Q: What does ML-r2SCAN+rVV10 give for C18H28CuF2N4O6 in P-1?
A: The m_h* is 25.9 m_e.

Q: What does ML-r2SCAN meta-GGA give for RuGaIn8Y2C2(001) in P4/mmm?
A: The work function Φ is 4.09 eV.

Q: What does ML-r2SCAN meta-GGA give for NiHf4C2 in Cmcm?
A: The modulus of elasticity in shear is 114 GPa.

Q: What does ML-r2SCAN meta-GGA give for Sn2MgO5 in R-3c?
A: The electron effective mass m* is 0.28 m_e.

Task: estimate the ML-HSE06 hybrid DFT result for W4Re7Be6MgN23 in Pmn21.
Answer: estimated band-gap energy 1.10 eV

Q: What does ML-r2SCAN+rVV10 give for Ru(10-11)/Bi2Te3 monolayer?
A: The unrelaxed work of separation W_sep is 2.98 J/m^2.

Task: estimate the ML-r2SCAN+rVV10 result for HfON glass (39.4 at.% Hf, 24.2 at.% O and 36.4 at.% N) (remark: a learned potential made the glass).
Answer: density 10.23 g/cm³

Task: estimate the ML-r2SCAN with HSE06's shift result for Se-Sb-S glass (41 at.% Sb and 17 at.% S, balance Se) (remark: a learned potential made the glass; this method failed a lab check).
Answer: estimated E_Tauc 1.46 eV

Q: What does ML-r2SCAN meta-GGA give for MgCr on an a-HfO2 substrate (remark: a learned potential made the glass; this method failed a lab check)?
A: The Φ_m,eff is 3.29 eV.

Q: What does ML-r2SCAN+rVV10 give for V_Zn^0 in Zn3OS2 in P3m1 (at the Zn-rich extreme)?
A: The formation enthalpy is 4.10 eV.

Task: estimate the ML-r2SCAN meta-GGA result for AgKRb2F6 in I4/m.
Answer: bulk modulus K 35.0 GPa

Q: What does ML-HSE06+D3 give for InScTe3 in Pnma?
A: The estimated band-gap energy is 1.34 eV.